Estimates for ideal, clean interfaces

| formula | method | remark | ideal work of separation (W_sep) [J m⁻²] |
|---|---|---|---|
| Nb₂Se₃(101̄)/Ga₂Se₃(010) | ML-predicted r2SCAN+rVV10 | this method failed a lab check: work of separation | 0.3 |
| YCuO₂(112̄0)/Sr₃As₄(110) | ML-predicted r2SCAN+rVV10 | - | 1.3 |
| F-43m AlP(100) on Fm-3m Li2S(110) | ML-predicted r2SCAN+rVV10 | - | 1 |
| P6/mmm NdGa2(0001) on P-3m1 Ag2BaS2(0001) | ML-predicted r2SCAN+rVV10 | this method failed a lab check: work of separation | 1.9 |
| Ti₃AlN(111)/Au(111) | ML-predicted r2SCAN+rVV10 | - | 3.9 |
| NbP(101)/NiSi(111) | ML-predicted r2SCAN+rVV10 | - | 3.7 |
| TaIr₃(100)/TiAl(110) | ML-predicted r2SCAN+rVV10 | - | 6.5 |
| Na(110)/SrAu₂O₄(100) | ML-predicted r2SCAN+rVV10 | this method failed a lab check: work of separation | 2.8 |
| Al(110)/SrHg(111) | ML-predicted r2SCAN+rVV10 | - | 1.4 |
| YIr₂(111)/TiAl₃(101) | ML-predicted r2SCAN+rVV10 | - | 4 |
| VN(100)/NbIr(101) | ML-predicted r2SCAN+rVV10 | - | 3.3 |
| Pt(100)/MgSiAs₂(110) | ML-predicted r2SCAN+rVV10 | this method failed a lab check: work of separation | 3.5 |
| Cd(0001)/MoB(001) | ML-predicted r2SCAN+rVV10 | - | 1.9 |
| Cr₃C(011)/ferroelectric orthorhombic HfO₂(100) | ML-predicted r2SCAN+rVV10 | this method failed a lab check: work of separation | 2.7 |
| Pm-3m RuAl(100) on Fm-3m SrF2(111) | ML-predicted r2SCAN+rVV10 | this method failed a lab check: work of separation | 0.8 |
| Au(100)/Fe₃Al(110) | ML-predicted r2SCAN+rVV10 | - | 3.6 |
| Ta₂N(0001)/ZrW₂(111) | ML-predicted r2SCAN+rVV10 | - | 7.1 |